Machine-learning estimates, not calculations

Within ML-predicted HSE06, one Fe atom in an interstitial position paired with one As atom in place of a host C atom at nearest-neighbour distance in 3C-SiC is found to have an association energy for As_C(+1) + Fe_i(+1) → As_C–Fe_i(+2) of -0.42 eV. One Zr atom in place of a host Ge atom paired with one Ba atom in place of a host Ge atom at nearest-neighbour distance in rutile GeO2 was studied in surrogate HSE06, where its binding energy (positive if they attract) (between neutral defects) equals 0.44 eV.